Machine-learning estimates for possibly hypothetical materials (not first-principles results):

[ML-r2SCAN+rVV10] monoclinic Se6TaZr2 (C2/m, no. 12): reflectivity at 650 nm = 43.6 %
[ML-r²SCAN] tetragonal Ca3MgSr12 (P4/mmm, no. 123): reflectivity at 650 nm = 73.6 %
[ML-r²SCAN] rhombohedral Ge2In7Si4Zr4 (R3m, no. 160): reflectivity at 650 nm = 60.9 %
[ML-r²SCAN] tetragonal Cu2HfSc5 (I4/mmm, no. 139): reflectivity at 650 nm = 53.3 %